Estimates, from a fitted model

For each compound: ML-estimated Poisson's ratio; ML-estimated Young's modulus E [GPa]; ML-estimated volume per atom [Å³]
BaK2H14N2 is 0.27, 25, 12.2
cubic Zr4NbHf4N (Fm-3m) is 0.30, 140, 20
NiCoV is 0.31, 240, 11.5
InCo2B2 is 0.26, 240, 10.5
hexagonal GaZr3CN (P6_3/mmc) is 0.23, 270, 14.9
TlNaGeN2O9 is 0.31, 38, 13.7
Fe2Sr4BaN4 is 0.29, 69, 22
orthorhombic Mn2S7 (P2_12_12_1) is 0.26, 61, 20
orthorhombic SrMn0.78Zn0.22Sb2 (Pnma) is 0.24, 63, 28
GaP0.85N0.15 is 0.24, 140, 18.9
Pd0.6Ir0.4 is 0.31, 270, 14.3
CrCoAu (Fm-3m) is 0.31, 180, 13.9
Pt2N6 is 0.26, 120, 11.9
cubic RuGe12 (Im-3) is 0.23, 130, 18.6
cubic Sc5Dy3S12 (Ia-3d) is 0.29, 100, 21
Ta2Hf is 0.35, 120, 19.7
OTe is 0.24, 58, 18.9
VTbS4 is 0.32, 60, 22
RuSn4 is 0.29, 110, 22
monoclinic I3C (C2/m) is 0.27, 14, 36
IrC is 0.31, 330, 10.6
Ti3Si0.3Ge0.7C2 is 0.20, 320, 12.2
CaCe2O4 is 0.28, 150, 15.4
Ag2Se0.97S0.03 is 0.41, 35, 20
Ba2NaSb7O13 is 0.28, 49, 18.1
TiC0.14N0.86 is 0.22, 470, 9.7
Ti2CaTeO7 is 0.26, 110, 13.1
In2P3 is 0.29, 80, 22
OsEuO3 is 0.32, 190, 12.1
BaLiH6N is 0.26, 43, 11.1
GaPd2Mn is 0.38, 100, 14.6
Co9GaLa2 is 0.35, 110, 15.0